Estimated by a model fitted to DFT

{"compound": "I4/mcm CoSn2(100) on Fm-3m Cs2PtCl6(111)", "method": "surrogate r2SCAN+rVV10", "remark": "this method failed a lab check: work of separation", "work of separation [J/m²]": 0.32}
{"compound": "Cu(111)/CaZrO3(001) (orthorhombic perovskite structure)", "method": "surrogate r2SCAN+rVV10", "remark": "this method failed a lab check: a work of adhesion's change between two substrates", "work of separation [J/m²]": 1.1}